ML-r²SCAN shifted to the HSE06 gap predicts that Ba3ZrO5 (P2/c) has a birefringence at long wavelengths of 0.03.
ML-r²SCAN shifted to the HSE06 gap gives MgCo2HF7 (#82) a birefringence at long wavelengths of 0.04.
ML-r²SCAN shifted to the HSE06 gap predicts that GaZrNbO6 (#102) has a birefringence at long wavelengths of 0.11.
ML-r²SCAN shifted to the HSE06 gap gives Pr3Si2Se8Br (C2/c) a birefringence at long wavelengths of 0.05.
ML-r²SCAN+rVV10 shifted to the HSE06 gap predicts that RbTbS2 (#166) has a birefringence at long wavelengths of 0.09.
ML-r²SCAN shifted to the HSE06 gap+SOC predicts that Li2PbCdBr6 (R3) has a birefringence at long wavelengths of 0.03.
ML-r²SCAN+rVV10 shifted to the HSE06 gap gives Y2SeO2 (#71) a birefringence at long wavelengths of 0.23.
ML-r²SCAN shifted to the HSE06 gap gives Sc2Pd5O13 (#146) a birefringence at long wavelengths of 0.07.
ML-r²SCAN shifted to the HSE06 gap gives Na6BTe3AsO3 (#167) a birefringence at long wavelengths of 0.4.
ML-r²SCAN+U shifted to the HSE06 gap predicts that K3Zn2MgF9 (P4/mmm) has a birefringence at long wavelengths of 0.0012.
ML-r²SCAN+rVV10 shifted to the HSE06 gap gives SrLaAgSe2S (P312) a birefringence at long wavelengths of 0.04.
ML-r²SCAN+rVV10 shifted to the HSE06 gap predicts that Rb3BaAu2As2 (#6) has a birefringence at long wavelengths of 0.7.
ML-r²SCAN+rVV10 shifted to the HSE06 gap predicts that C40H28MnN2O6 (P-1) has a birefringence at long wavelengths of 0.5.
ML-r²SCAN+rVV10 shifted to the HSE06 gap gives C14H14Cl2N4Zn (#4) a birefringence at long wavelengths of 0.18.
ML-r²SCAN+rVV10 shifted to the HSE06 gap gives C18H14Cl4N2O6 (P-1) a birefringence at long wavelengths of 0.5.
ML-r²SCAN+rVV10 shifted to the HSE06 gap predicts that Ge6H8CuN10O2 (#14) has a birefringence at long wavelengths of 0.05.